Surrogate-model predictions

| compound | symmetry | system | theory | result |
|---|---|---|---|---|
| Si3N4 | P63/m | migration of interstitial Re, β-phase, charge +2 | ML-predicted r2SCAN | rate-limiting migration barrier 0.9 eV |
| monoclinic HfO2 | - | In_Hf-Mo_Hf complex | ML-estimated HSE06 | association energy for In_Hf(0) + Mo_Hf(+2) → In_Hf–Mo_Hf(+2) 0.16 eV |